{"formula": "Sn", "sg": "Fd-3m", "case": "Zr at infinite dilution", "xc": "ML-DFT (r2SCAN)", "solution energy relative to the elemental solute [eV]": 1.67}
{"formula": "AgGeSbSe3", "sg": "Cc", "case": "antimony-site nitrogen", "xc": "ML-hybrid DFT (HSE06)", "remark": "further charges may be stable", "acceptor ionization energy (0/-) [eV]": 0.48}
{"formula": "calcium nickel manganese oxide (Ca3NiMnO6)", "sg": "R-3c", "xc": "ML-r²SCAN+U and HSE06", "high-frequency dielectric constant": 4.32}
{"formula": "Ba4ISb", "sg": "P2/m", "xc": "ML-r²SCAN+rVV10", "ΔH_f [eV atom⁻¹]": -1.02}
{"formula": "AuLa4PTe2", "sg": "P2/m", "xc": "ML-r²SCAN+rVV10", "ΔH_f [eV atom⁻¹]": -1.58}
{"formula": "amorphous Ge35Sb9Se56", "xc": "ML-r²SCAN with HSE06's shift", "remark": "a learned potential made the glass; this method failed a lab check", "estimated Tauc optical gap [eV]": 1.16}
{"formula": "1L-HfSe2/Co (10-10)", "xc": "ML-r²SCAN+rVV10 with HSE06 band edges", "remark": "this method failed a lab check", "n-type Schottky barrier height [eV]": 0.21}
{"formula": "Ba2InSbTe5", "sg": "Cmc21", "xc": "ML-r²SCAN+rVV10", "estimated energy band gap [eV]": 0.89}
{"formula": "NbB2 in contact with GaAs (100)", "xc": "ML-DFT (r2SCAN)", "energy per unit interface area [J m-2]": 1.38}
{"formula": "barium zinc tin nitride (Ba2ZnSnN)", "sg": "P21/m", "case": "(1 0 2) surface plane", "xc": "ML-r²SCAN+rVV10", "E_vac − E_F [eV]": 2.84}
{"formula": "ordered Ca1.5Sr0.5Ge", "sg": "P21/m", "xc": "ML-DFT (r2SCAN)", "ΔH_f [eV atom⁻¹]": -0.69}
{"formula": "thallium sodium fluoride (TlNaF4)", "sg": "R-3m", "xc": "ML-r²SCAN+U", "incompressibility [GPa]": 67}
{"formula": "Ni2AgAl3", "sg": "P4/mmm", "case": "(110) surface", "xc": "ML-DFT (r2SCAN)", "γ_surf [J m-2]": 1.36}
{"formula": "beryllium aluminum zinc oxide (BeAl6Zn2O12)", "sg": "P21/m", "xc": "ML-r²SCAN, quasi-harmonic to first order", "α_V/3 at room temperature (r2SCAN) [ppm/K]": 5.5}
{"formula": "niobium rhodium telluride (Nb2RhTe6)", "sg": "C2/m", "case": "neutral vacancy on the niobium sublattice, at the Nb-rich extreme", "xc": "ML-DFT (r2SCAN)", "defect formation enthalpy ΔH_f [eV]": 3.08}
{"formula": "crystalline Ir3Ta/amorphous ZrO2", "xc": "ML-DFT (r2SCAN)", "remark": "a learned potential made the glass", "ideal work of separation with unrelaxed surfaces [J m-2]": 3.43}